Values estimated by a neural network (not calculations)

At the ML-r²SCAN+rVV10 level, a-(WO3)0.59(TeO2)0.41 (remark: a learned potential made the glass) shows an average cation coordination of 4.81.
At the ML-r²SCAN+rVV10 level, a-(SiO2)0.936(Ta2O5)0.064 (remark: a learned potential made the glass) shows an average cation coordination of 4.14.
At the ML-r²SCAN+rVV10 level, amorphous Si0.67Zr0.22Ti0.08Al0.03O1.985 (remark: a learned potential made the glass) shows an average cation coordination of 4.40.
According to ML-r²SCAN+rVV10, a-(SnO2)0.788(ZrO2)0.135(In2O3)0.036(ZnO)0.041 (remark: a learned potential made the glass) has an average cation coordination of 5.91.
At the ML-r²SCAN+rVV10 level, a-(TiO2)0.491(Ta2O5)0.198(WO3)0.311 (remark: a learned potential made the glass) shows an average cation coordination of 5.39.
According to ML-r²SCAN+rVV10, amorphous Ni72B28 oxynitride with 10% N (remark: a learned potential made the glass) has an average cation coordination of 4.21.
At the ML-r²SCAN+rVV10 level, a-Si0.55Al0.45O0.982N0.529 (remark: a learned potential made the glass) shows an average cation coordination of 4.15.
According to ML-r²SCAN+rVV10, a-La0.73Zr0.27O1.09N0.363 (remark: a learned potential made the glass) has an average cation coordination of 5.97.
According to ML-r²SCAN+rVV10, a-Ga0.56Al0.44O0.659N0.561 (remark: a learned potential made the glass) has an average cation coordination of 4.28.
At the ML-r²SCAN+rVV10 level, a-Zr0.66Nb0.34O1.578N0.395 (remark: a learned potential made the glass) shows an average cation coordination of 6.13.
According to ML-r²SCAN+rVV10, a-La0.71Al0.29O1.091N0.273 (remark: a learned potential made the glass) has an average cation coordination of 5.64.
At the ML-r²SCAN+rVV10 level, a-Si0.67In0.33O0.917N0.612 (remark: a learned potential made the glass) shows an average cation coordination of 4.50.
According to ML-r²SCAN+rVV10, a-(Ta2O5)0.389(HfO2)0.278(PbO)0.222(SiO2)0.111 (remark: a learned potential made the glass) has an average cation coordination of 5.69.
At the ML-r²SCAN+rVV10 level, amorphous Hf58Al16Mo14Mg12 oxynitride with 20% N (remark: a learned potential made the glass) shows an average cation coordination of 5.60.
According to ML-r²SCAN+rVV10, a-(SnO2)0.488(Al2O3)0.19(BaO)0.167(SiO2)0.155 (remark: a learned potential made the glass) has an average cation coordination of 5.37.
At the ML-r²SCAN+rVV10 level, a-(In2O3)0.466(B2O3)0.229(MgO)0.305 (remark: a learned potential made the glass) shows an average cation coordination of 4.96.
At the ML-r²SCAN+rVV10 level, a-(ZrO2)0.77(HfO2)0.11(ZnO)0.08(GeO2)0.04 (remark: a learned potential made the glass) shows an average cation coordination of 6.30.
At the ML-r²SCAN+rVV10 level, a-(SrO)0.476(Al2O3)0.19(SiO2)0.333 (remark: a learned potential made the glass) shows an average cation coordination of 5.13.
At the ML-r²SCAN+rVV10 level, a-Hf0.87Lu0.08Si0.05O0.784N0.784 (remark: a learned potential made the glass) shows an average cation coordination of 5.80.
According to ML-r²SCAN+rVV10, amorphous Hf76Al12Si12 oxynitride with 50% N (remark: a learned potential made the glass) has an average cation coordination of 5.51.
At the ML-r²SCAN+rVV10 level, amorphous Si62P21Co17 oxide (remark: a learned potential made the glass) shows an average cation coordination of 4.08.
According to ML-r²SCAN+rVV10, a-(CaO)0.551(B2O3)0.261(Al2O3)0.188 (remark: a learned potential made the glass) has an average cation coordination of 4.61.
According to ML-r²SCAN+rVV10, amorphous B0.39Ge0.35Hf0.26O1.805 (remark: a learned potential made the glass) has an average cation coordination of 4.29.
At the ML-r²SCAN+rVV10 level, a-(ZnO)0.354(SnO2)0.309(In2O3)0.143(HfO2)0.194 (remark: a learned potential made the glass) shows an average cation coordination of 5.43.